# Neural-network predictions for possibly hypothetical materials

Formula; Space group; Case; Method; Surface energy [J/m²]
K3FeCl6; #14; (001) slab; ML-DFT (r2SCAN); 0.2
InSe; #194; (10-10) slab; ML-r²SCAN+rVV10; 0.6